# Output of a DFT surrogate for real and hypothetical materials (not first-principles results)

film of ZnO(11-20) [P6₃mc] on HfGeO₄(001) [I4₁/a]; ML-r2SCAN+rVV10 (remark: this method failed a lab check); ideal work of separation (W_sep): 1.79 J/m2
Rb₂HgO₂(001) [I4/mmm] covered by Sc₂C(0001) [P-3m1]; ML-r2SCAN+rVV10 with HSE06 band edges (remark: this method failed a lab check); n-SBH: 2.20 eV
Sc(PH3)2Br3 (Pnma); ML-r2SCAN+rVV10; heat of formation: -0.72 eV per atom
AlAuIn (Cm); ML-r²SCAN; predicted energy band gap: 0.00 eV
AlSb₀.₁₂₅P₀.₈₇₅/Al₀.₃₇₅Ga₀.₆₂₅As₀.₆₂₅P₀.₃₇₅ grown on GaAs(001); ML-HSE06+SOC (remark: this method failed a lab check); conduction band offset E_c(second layer) − E_c(first layer): 0.50 eV
Hg0.625Cd0.375Se/Hg0.1875Zn0.8125S0.0625Te0.9375 on ZnTe(001); ML-HSE06+SOC (remark: this method failed a lab check); conduction band offset E_c(second layer) − E_c(first layer): 1.47 eV
Nb₃Ta/amorphous ZrO₂ interface; ML-r²SCAN (remark: a learned potential made the glass); unrelaxed W_ad: 3.46 J/m2
CuSc₂Si (I4₁md); ML-r2SCAN+rVV10; predicted energy band gap: 0.00 eV
Ca₂Ni₉O₁₃ (P6₃/mmc); ML-HSE06; predicted energy band gap: 0.00 eV
ordered In₀.₇₅Al₀.₂₅N (Cm), O-for-N substitution; ML-HSE06 (remark: further charges may be stable); donor level (+1/0) above E_v: 1.38 eV
Ba2TmTaO6 (Fm-3m); ML-r²SCAN; B_0: 157 GPa
RbAs3Mo2O14 (R-3m), (0001) surface; ML-r²SCAN; valence band maximum below the vacuum level: 6.47 eV